We used a machine-learned model to estimate what the named method would give for every value below; these are not calculations or measurements. Some random noise has been added.

For P at the Ti position paired with Si at the Ti position in anatase (O₂Ti), estimated hybrid DFT (HSE06) gives the complex binding energy (neutral pair from neutral constituents, positive if bound) as 0.5 eV.
Next is the Ru interstitial at the junction of PtIn2 and Si(001) (remark: an idealized interface), where estimated DFT (r2SCAN) puts the bulk-to-interface transfer energy (dopant energy at the best interface site minus that in the semiconductor) at -2.0 eV.
The estimated r2SCAN+rVV10 work of separation for an overlayer of TiN(001) on rock salt-structured HfC(001) with B at 1/3 monolayer coverage at the buried interface (remark: this method has passed no lab check, and failed one on pairs that react) is about 2.1 J/m^2.
For a Mo interstitial defect next to an Ag substitutional on In in cubic In2O3, estimated hybrid DFT (HSE06) gives the E_bind (neutral defects, energy cost of separating the pair) as 4.0 eV.
Applied to Sn on Si(110) with P on a host lattice site at the interface (remark: an idealized interface), estimated DFT (r2SCAN) gives the dopant segregation energy as about -1.1 eV.
With exchange and correlation described by estimated hybrid DFT (HSE06), the binding energy of the complex (neutral pair from neutral constituents, positive if bound) for the complex formed by a substitutional H atom and a substitutional Sr atom in diamond-cubic germanium (Fd-3m, no. 227) is 2.8 eV.
